A fitted model's guesses:

AgYS2(10-12) surface (space group P-3m1) by ML-r2SCAN -> estimated band gap at the surface 1.76 eV
magnesium chromate(VI) (space group P2/c), (110) slab by ML-r2SCAN -> estimated band gap at the surface 0.97 eV
Ba3Al2As4(001) surface (space group Pnma) by ML-r2SCAN+rVV10 -> estimated band gap at the surface 1.43 eV
SrBa2V2S8(0001) surface (space group R-3) by ML-r2SCAN -> estimated band gap at the surface 1.62 eV
BSb (space group P63mc), (11-20) surface by ML-r2SCAN -> estimated band gap at the surface 0.32 eV
magnesium chloride bromide(001) surface (space group Pnma) by ML-r2SCAN+rVV10 -> estimated band gap at the surface 5.50 eV
magnesium dititanate(100) surface (space group Cmcm) by ML-r2SCAN+U -> estimated band gap at the surface 2.88 eV
C-type neodymium sesquioxide(111) surface by ML-r2SCAN (remark: 4f levels left out) -> estimated band gap at the surface 3.34 eV
Mg2SbO2(AsO4) (space group Cmcm), (011) surface by ML-r2SCAN -> estimated band gap at the surface 3.12 eV
ScAlSiO5 (space group Pnma), (101) surface by ML-r2SCAN+U -> estimated band gap at the surface 4.28 eV
AgAsO3(010) surface (space group P2_12_12_1) by ML-r2SCAN -> estimated band gap at the surface 1.17 eV
GeBiVO5(021) surface (space group C2/m) by ML-r2SCAN -> estimated band gap at the surface 0.96 eV
Cu2Nb2O7(1-11) surface (space group P-1) by ML-r2SCAN -> estimated band gap at the surface 0.99 eV
lanthanum orthoniobate(11-1) surface (space group C2/c) by ML-r2SCAN -> estimated band gap at the surface 4.31 eV
MgC2S4I2O19(-112) surface (space group P-1) by ML-r2SCAN -> estimated band gap at the surface 2.84 eV
Sn3SiO5(110) surface (space group Pnma) by ML-r2SCAN+rVV10 -> estimated band gap at the surface 1.94 eV